Formula  Space group  Method  C66 [GPa]
Ir5In  No. 65  ML-r2SCAN  168
Cs2Cu3(SeO3)4  No. 2  ML-r2SCAN  13
LaMg3Ni  Cmmm  ML-r2SCAN  31
YMnTeO6  No. 15  ML-r2SCAN+U  78
La4Ni3Pt  No. 25  ML-r2SCAN  17
Ca8AcIn6CuAg  No. 123  ML-r2SCAN  28
InY5Pd6  P-4m2  ML-r2SCAN  31
BaAlSiN3  P21  ML-r2SCAN  86
MgHf5In4  P4/mmm  ML-r2SCAN  38
Sr2YTaO6  No. 12  ML-r2SCAN+U  51
Pt2WAl  No. 123  ML-r2SCAN  89
La6Al11Ge19  P42/mbc  ML-r2SCAN  45
CsTbW2O8  No. 4  ML-r2SCAN  28
Nd4Ir3Pt  No. 25  ML-r2SCAN  39
HfPdPt4Sb  No. 123  ML-r2SCAN  101
Ca2Zn7SiAs9Pb12  No. 5  ML-r2SCAN  23